# Output of a DFT surrogate for materials that may not exist

Compound & Symmetry & Case & Functional & Remark & Result \\
\hline
hexagonal InN(11$\bar{2}$0) grown on tetragonal CuInS$_{2}$(110) & - & - & ML-r²SCAN+rVV10 with HSE06 band edges & - & valence offset (film less substrate) -0.55 eV \\
TaOTe$_{2}$ bilayer & - & - & ML-r²SCAN+rVV10 & this method failed a lab check & work of separation 0.346 J/m² \\
PbCu2SnMnTe4 & P1 & - & ML-r²SCAN+rVV10 & without LO-TO splitting & top optical phonon 190 cm⁻¹ \\
SrTi$_{0.25}$Sn$_{0.75}$O$_{3}$/Ca$_{0.5}$Pb$_{0.5}$Zr$_{0.5}$Hf$_{0.5}$O$_{3}$ heterojunction, (001) orientation, at the in-plane lattice constant of Ba$_{0.5}$Pb$_{0.5}$SnO$_{3}$ & - & - & an ML model of a dielectric-dependent hybrid + SOC & this method failed a lab check & electron barrier from the first layer into the second 0.89 eV \\
non-crystalline Si$_{0.44}$Sr$_{0.37}$Ta$_{0.19}$O$_{0.92}$N$_{0.54}$ & - & - & ML-DFT (r2SCAN) & a learned potential made the glass & formation energy -2.36 eV/atom \\
copper (Cu) & - & dilute Mo dopant & ML-DFT (r2SCAN) & - & heat of solution from its element 2.04 eV \\
AcFeGe & P4/nmm, #129 & - & ML-DFT (PBEsol) & - & resistivity at 300 K 108 μΩ cm \\
Y2LiTiF6 & P21/c & - & ML-HSE06, on the structure from r²SCAN+U & - & electronic permittivity 2.94 \\